Estimates, from a fitted model

# ML-estimated dielectric constant; ML-estimated Debye temperature [kelvin]; ML-estimated band gap E_g [eV]; ML-estimated heat of formation [eV/at.]
ZnNiPtO4 = 9.6, 377, 2.43, -1.22
Ca2FeGe2O7 = 11.8, 372, 2.99, -2.43
La0.95In0.05N = 86, 346, 1.50, -1.53
Ca0.96Cu0.04F2 (#62) = 8.0, 484, 6.10, -4.13
Ti2Cd3Br14 = 10.1, 143, 2.27, -1.18
DyCrO4Cl = 9.2, 307, 2.30, -2.53
GdHoO3 = 22.0, 399, 5.76, -3.86
K2MgTiO4 = 8.5, 411, 4.90, -2.77
Ba3SeBr10 = 8.9, 146, 2.60, -1.67
CaV2Cu3Si4O17 = 8.2, 550, 2.51, -2.48
Ba4SrTa3.9Nb0.1O15 = 33.2, 363, 4.13, -3.31
CaH3 = 10.9, 584, 4.08, -0.47
LiMg0.94Zn0.06PO4 = 7.2, 683, 8.09, -2.87
Ti0.99Y0.01O2 = 57, 742, 3.20, -3.27
Sr3CaNb2O9 = 32.8, 464, 3.88, -3.25
Ca4NdFe3O10 (#8) = 19.8, 470, 2.21, -2.74
Pt0.25Ti0.75Pb2O4 (#55) = 72, 234, 2.30, -1.79
Ca0.52Sr0.48MnO3 = 37.1, 574, 1.47, -2.56
Ba2Mo2CoO7 = 17.5, 375, 0.93, -2.43
KCuBr3 = 7.6, 140, 1.83, -1.12
Ca4BiB3O10 = 14.7, 434, 3.93, -2.85
Sr2ZnTi2O7 = 43.7, 473, 3.64, -3.15
Ba2Er0.1Yb0.9NbCe0.018O6.04 = 34.5, 401, 3.85, -3.47
Na2Ca6Sn4O15 = 13.9, 488, 4.65, -2.62
Zr0.53Ti0.47O2 = 43.9, 595, 3.63, -3.51
Cs2Cr2O7 = 6.5, 182, 2.42, -1.97
Ba4SrZr8S3N12 = 28.9, 376, 2.18, -1.76
CaMoO6S = 9.4, 332, 3.93, -2.16
K2H4Pt3N12O24 = 5.3, 239, 2.42, -0.44
Mn2Fe2O7 = 19.6, 591, 1.34, -1.78
Cu2GeO3.85Ga0.15 = 9.6, 412, 2.55, -1.32
TbCa4Fe3O10 = 19.5, 478, 2.17, -2.76